Neural-network predictions for real and hypothetical materials (not simulated directly)

According to ML-r2SCANh, Cr2PtO8 [P-3] has an electronic contribution to the dielectric constant of 5.22.

At the ML-DFT-HSE06 level, Pa2O6Te [P21212] shows an electronic contribution to the dielectric constant of 4.89.

At the ML-DFT-HSE06 level, tantalum oxytriiodide [C2] shows an electronic contribution to the dielectric constant of 5.70.

At the ML-DFT-HSE06 level, Ca2Ta2BiPCO13 [C2] shows an electronic contribution to the dielectric constant of 3.67.

According to ML-DFT-r2SCAN, As2O3 [P-3m1] has an electronic contribution to the dielectric constant of 3.64.

At the ML-r2SCAN and r2SCAN+rVV10 level, Cs3Cd3Au3Se2N4 [Pcca] shows an electronic contribution to the dielectric constant of 5.37.

According to ML-DFT-r2SCAN, CaGe2B2O8 [P-1] has an electronic contribution to the dielectric constant of 3.21.

According to ML-DFT-HSE06, BiMnVO5 [P21/c] has an electronic contribution to the dielectric constant of 4.54.